A machine-learned model estimated all of the following values to approximate the stated functional; they are not calculations or measurements. Some random noise has been added.

Entry for an interface between IrO2 (rutile type) and Ge(001) containing an extra H atom between lattice sites (remark: an idealized interface): ML-r2SCAN bulk-to-interface transfer energy (dopant energy at the best interface site minus that in the semiconductor) = -0.93 eV.
Next is β-gallia-type Ga2O3(100) coated with Rh(001), with H at 0.89 monolayer coverage at the boundary (remark: this method failed a lab check: a work of adhesion's change between two substrates), where ML-r2SCAN+rVV10 puts the relaxed adhesion energy (work per area to split the interface, minimized over which surface keeps the impurity) at 0.86 J/m2.
We report the ML-HSE06 neutral binding energy (referenced to the two isolated neutral defects, positive if pairing is favoured) for the centre in Hf0.5Zr0.5O2 in hafnia's polar orthorhombic form, with Hf and Zr in alternate (001) planes resulting from the capture of interstitial Cu by a single Zr vacancy as about 7.4 eV.
The impurity-modified work of separation that ML-r2SCAN+rVV10 assigns to Rh(001) in contact with ZrO2(100) (polar orthorhombic hafnia structure) across an interface containing a sheet density of 7.8e14 H atoms per cm² (remark: this method failed a lab check: a work of adhesion's change between two substrates) is 1.46 J/m².
Checked the ML-r2SCAN solute segregation energy (energy with the dopant at its preferred interface site less that with it in the semiconductor) for an interstitial Li atom at the Si(001) face beneath a layer of amorphous Lu0.8Ti0.2O1.6 (remark: an idealized interface; a learned potential made the glass) and got -1.19 eV.
The ML-r2SCAN number for the interfacial segregation energy (energy at the preferred interface site, taking the semiconductor interior as zero) of a single Zn interstitial at the Si(001) face beneath a layer of Pt (remark: an idealized interface) is about -2.6 eV.
If ML-HSE06 is used for Si at a site normally held by O next to the Au_i defect in litharge-type SnO, the resulting association energy (energy released on pairing, with all species neutral) is 1.1 eV.
Going by ML-HSE06, the binding energy (drop in energy from two distant neutral defects to one neutral pair) for a single Ni interstitial with the Bi-on-O substitution as its nearest neighbour in rutile TiO2 should be 2.0 eV.
Result for NiSi2 (fluorite type) on Ge(110) with a substitutional B atom at the interface (remark: an idealized interface), ML-r2SCAN level, best-site segregation energy (interface minus semiconductor interior): about -1.04 eV.
Q: What is the ML-HSE06 association energy (energy released on pairing, with all species neutral) for the Fe_i defect and the Ga vacancy side by side in zinc-blende GaSb? A: about 2.74 eV.
The entry for the Si_Te substitutional defect and an interstitial O atom in adjacent positions in the CdTe lattice records the ML-HSE06 defect binding energy (pair and separate parts all uncharged, positive means bound) as 2.66 eV.
